Surrogate-model predictions

ZnSe(110) [F-43m] on BiFeO3(11-20) [R3c] / estimated r2SCAN+rVV10 / interface separation energy: 1.14 J m-2